Surrogate-model predictions

| Formula | Functional | Remark | Work of separation [J/m²] |
|---|---|---|---|
| P6/mmm LaZn5(10-10) on P63/mmc Mo2GaC(0001) | ML-estimated r2SCAN+rVV10 | - | 3.8 |
| Ta5B6(010) [Cmmm] on Dy2O2Te(103) [I4/mmm] | ML-estimated r2SCAN+rVV10 | this method failed a lab check: work of separation | 1.62 |
| Fm-3m Fe3Al(111) on Im-3m Fe(110) | ML-estimated r2SCAN+rVV10 | - | 4.4 |
| VTc(111) [Pm-3m] on Au(100) [Fm-3m] | ML-estimated r2SCAN+rVV10 | - | 3.54 |
| Al3Sc(111) on N-ended MoN(11−20) (δ-MoN structure) | ML-estimated r2SCAN+rVV10 | this method has passed no lab check, and failed one on pairs that react | 2.5 |
| Ni(100) [Fm-3m] on CaO2H2(0001) [P-3m1] | ML-estimated r2SCAN+rVV10 | this method failed a lab check: work of separation | 0.44 |
| MoO2(101) [P4_2/mnm] on La(111) [Fm-3m] | ML-estimated r2SCAN+rVV10 | - | 3.02 |
| Fd-3m TiW(110) [bcc (110)] on Pm-3m Sc3InN(110) | ML-estimated r2SCAN+rVV10 | - | 2.63 |
| Fm-3m Al(111) on Pm-3m BaMoO3(110) | ML-estimated r2SCAN+rVV10 | - | 1.39 |
| P43212 ZnP2(001) on R-3c InF3(10-14) | ML-estimated r2SCAN+rVV10 | - | 1.04 |
| R-3 Pd20Te7(11-20) on Fd-3m SrPd2(100) | ML-estimated r2SCAN+rVV10 | - | 2.25 |
| film of CuZn(110) on Sr-terminated SrMoO3(001) | ML-estimated r2SCAN+rVV10 | this method has passed no lab check, and failed one on pairs that react | 1.17 |